Rough figures, taken from calculations and perturbed at random.

Checked the approximate PBE0 binding energy of the complex for Si_Al (q = -3) + Zn_Al (q = -1) -> (Si_Al–Zn_Al) (q = -4) (positive means attraction) for Si_Al-Zn_Al in corundum (alumina) (remark: some electrons of Si_Al–Zn_Al(-4) may be the host's own; Si_Al–Zn_Al(-4) may not be converged; some electrons of Si_Al(-3) may be the host's own) and got -0.84 eV.
What does approximate DFT (r2SCAN) give for the binding energy of the complex for B_Mg (q = 0) + Sc_Mg (q = +1) -> (B_Mg–Sc_Mg) (q = +1) (positive means attraction) of B_Mg-Sc_Mg in rocksalt magnesium oxide? 0.87 eV.
The binding energy of the complex for Al_Si (q = -1) + H_i (q = +1) -> (Al_Si–H_i) (q = 0) (positive means attraction) that approximate hybrid DFT (HSE06) assigns to Al on Si's site next to interstitial H in alpha-quartz SiO2 (P3221) is 1.8 eV.
Our approximate DFT (r2SCAN) estimate of the binding energy of the complex for B_Al (q = 0) + Zr_Al (q = +1) -> (B_Al–Zr_Al) (q = +1) (positive means attraction) for B on Al's site next to Zr on Al's site in wurtzite AlN (P63mc) is about -0.16 eV.
In approximate hybrid DFT (HSE06), the binding energy of the complex for Fermi energy at mid-gap (positive means attraction) associated with Sn_Si-Cl_i in c-silicon (remark: Sn_Si–Cl_i(+1) is lower with its parts further apart) is about -0.33 eV.
[approximate DFT (r2SCAN)] The binding energy of the complex for Cd_Ga (q = -1) + Sn_Ga (q = +1) -> (Cd_Ga–Sn_Ga) (q = 0) (positive means attraction) for Cd_Ga-Sn_Ga in alpha-gallium nitride is about 0.3 eV.
Approximate hybrid DFT (HSE06) binding energy of the complex for V_O (q = 0) + V_O (q = 0) -> (V_O–V_O) (q = 0) (positive means attraction) for V_O-V_O in α-quartz germanium dioxide: about 0.12 eV.
For the binding energy of the complex for C_Si (q = -2) + C_Si (q = 0) -> (C_Si–C_Si) (q = -2) (positive means attraction) of C_Si-C_Si in β-silicon nitride, approximate PBE0 yields about 2.34 eV.
For reference, the approximate PBE0 binding energy of the complex for F_O (q = +1) + Li_Ga (q = -2) -> (F_O–Li_Ga) (q = -1) (positive means attraction) for F_O-Li_Ga in beta-gallium oxide (C2/m, No. 12) is about 1.4 eV.
Turning to Ca_Hf-Si_Hf in baddeleyite-type hafnium oxide, the approximate hybrid DFT (HSE06) binding energy of the complex for Ca_Hf (q = -2) + Si_Hf (q = 0) -> (Ca_Hf–Si_Hf) (q = -2) (positive means attraction) amounts to 0.70 eV.
